{"compound": "Sr3MgRe2N6", "space_group": "P-3m1, No. 164", "method": "ML-HSE06", "predicted bandgap energy [eV]": 2.5}
{"compound": "PuB2S6", "space_group": "C2, No. 5", "method": "ML-HSE06", "predicted bandgap energy [eV]": 1.3}